Estimates for ideal, clean interfaces

Formula  Functional  Remark  Interfacial work of separation [J/m^2]
PaIr₃(111) on top of ε-GaSe(0001)  surrogate r2SCAN+rVV10  this method failed a lab check: work of separation  1.04
W₂C(101) on top of Ba₂PbO₄(112)  surrogate r2SCAN+rVV10  this method failed a lab check: work of separation  3.57